Estimates, from a fitted model

For each compound: ML-estimated electrical resistivity [μΩ cm]; ML-estimated bulk modulus [GPa]
Pr2Ga3Ir: 116, 90
Y(Al3Fe)4: 69, 120
Au0.06Cu0.94: 2.86, 150
CeAs2Mn2 (space group No. 129): 379, 64
Sr3Rh4Ge13 (space group No. 223): 141, 90
Ca2NiH6: 23.1, 56
Re0.93Ru0.07: 22.9, 370
Co0.7Cu0.3: 7.6, 170
Zr2As: 121, 130
Ca0.51La0.49FeAs2 (space group No. 4): 475, 75
NdYCo2PO4: 156, 120
BaLi: 56, 10
Pt6RuBi2: 135, 200
CoPt3N: 82, 240
TiPrPt2N2: 182, 190
NdRh3C: 58, 180